Q: What does ML-r2SCAN+U give for a (210)-oriented surface of MnF2 (manganese difluoride) [Fm-3m, #225]?
A: The γ_surf is 0.60 J/m2.